{"compound": "CaLaMn5Be4Ge3", "space_group": "R-3m, no. 166", "method": "ML-DFT-PBEsol", "resistivity at 300 K [μΩ cm]": 95}
{"compound": "body-centered cubic Ta", "system": "tellurium dissolved at low concentration", "method": "ML-DFT-r2SCAN", "heat of solution from its element [eV]": 0.18}
{"compound": "Mg2Cu on 3C-SiC(001)", "method": "ML-DFT-r2SCAN", "interface energy [J/m²]": 1.82}
{"compound": "(001) Pr2Ta2O7Cl2 surface", "space_group": "C2/m, no. 12", "method": "ML-DFT-r2SCAN", "surface energy [J/m2]": 0.51}
{"compound": "Mn3HgSe4", "space_group": "P-43m, no. 215", "method": "ML-DFT-r2SCAN", "electronic permittivity": 6.92}
{"compound": "FeCoRhSbAs4", "space_group": "Cc", "system": "(100) surface", "method": "an ML model of the study of adsorption in HSE06 (starting from r2SCAN+rVV10's structures)", "adsorption energy of O by HSE06 [eV]": 1.05}
{"compound": "Ta-Fe-Co glass (40 at.% Fe and 19 at.% Co, balance Ta)", "method": "ML-DFT-r2SCAN", "remark": "a learned potential made the glass; the modulus is about 15% above a fully relaxed glass's", "Young's modulus [GPa]": 153}
{"compound": "InCaO2", "space_group": "R-3m, no. 166", "method": "ML-DFT-r2SCAN", "plasma frequency [eV]": 3.50}
{"compound": "(010) RbK2InBi2 surface", "space_group": "Ibam, no. 72", "system": "from the bulk band edges", "method": "ML-DFT-r2SCAN", "ionization potential [eV]": 2.50}
{"compound": "Mg4ZnO5", "space_group": "C2/m, no. 12", "system": "Al-for-Zn substitution (Al(Zn)), growth conditions most conducive to defect formation", "method": "ML-r2SCAN with HSE06 band edges", "remark": "further charges may be stable", "formation energy with Fermi level in mid gap [eV]": -0.04}
{"compound": "β-In0.25Al0.75GaO3/β-Ga1.5Al0.5O3 heterojunction grown on β-Al1.25Ga0.75O3(010)", "method": "an ML model of a dielectric-dependent hybrid + SOC", "remark": "this method failed a lab check", "hole barrier from the first layer into the second [eV]": 0.00}
{"compound": "Cs2TeI6", "space_group": "Fm-3m, no. 225", "method": "ML-DFT-HSE06", "estimated band gap [eV]": 1.85}
{"compound": "YGaO3/NaTaO3 on Ba0.5Sr0.5TiO3(001)", "method": "an ML model of a dielectric-dependent hybrid + SOC", "remark": "this method failed a lab check", "hole barrier from the first layer into the second [eV]": 0.06}
{"compound": "amorphous aluminum lead silicon oxide (Pb/(Al+Pb+Si) = 0.22, Si/(Al+Pb+Si) = 0.14)", "method": "ML-DFT-r2SCAN", "remark": "a learned potential made the glass", "static dielectric constant": 10.1}
{"compound": "GaSb0.625P0.375/Al0.5625In0.4375Sb heterojunction grown on GaSb(001)", "method": "ML-HSE06 + SOC", "remark": "this method failed a lab check", "electron barrier from the first layer into the second [eV]": 0.68}
{"compound": "CaScCoSn8Rh", "space_group": "Cm, no. 8", "method": "ML-DFT-r2SCAN", "resistivity at 300 K [μΩ cm]": 50}